Q: What does ML-r²SCAN give for Hf₂TiCrPtO₇ (space group R-3)?
A: The estimated band gap is 0.22 eV.

Q: What does ML-r²SCAN give for Ca₂La₃Eu₁₀Ti₃Os₂ (space group R32)?
A: The estimated band gap is 0.00 eV.

Task: estimate the ML-r²SCAN result for SrPtAs (space group Pmc2₁).
Answer: estimated band gap 0.00 eV

Task: estimate the ML-r2SCAN+U result for Ta₂V₄O₉ (space group R-3).
Answer: estimated band gap 1.45 eV

Task: estimate the ML-r²SCAN result for Al₅Zn₃Ag₄₂W₄ (space group Amm2).
Answer: estimated band gap 0.00 eV

Task: estimate the ML-r²SCAN result for Sc₃CSF (space group P2₁/m).
Answer: estimated band gap 0.00 eV

Task: estimate the ML-r²SCAN result for RbYF4 (space group Pnma).
Answer: estimated band gap 7.64 eV

Task: estimate the ML-r2SCAN+rVV10 result for CdCr₂O₃·2H₂O (space group P2₁/c).
Answer: estimated band gap 1.67 eV